Neural-network predictions for materials that may not exist

Calculations on a-Ta0.42Pb0.4Si0.18O1.81 with ML-r2SCAN with HSE06's shift (remark: a learned potential made the glass; this method failed a lab check) yield an estimated Tauc gap of 4.20 eV.

Calculations on a-W0.63Ca0.19Li0.1P0.08O2.33 with ML-r2SCAN with HSE06's shift (remark: a learned potential made the glass; this method failed a lab check) yield an estimated Tauc gap of 4.40 eV.

Calculations on a-B0.55Ba0.31Si0.14O1.415 with ML-r2SCAN with HSE06's shift (remark: a learned potential made the glass; this method failed a lab check) yield an estimated Tauc gap of 6.41 eV.

With ML-r2SCAN with HSE06's shift, we obtain for a-B0.45Si0.31Al0.24O1.655 (remark: a learned potential made the glass; this method failed a lab check) an estimated Tauc gap of 7.28 eV.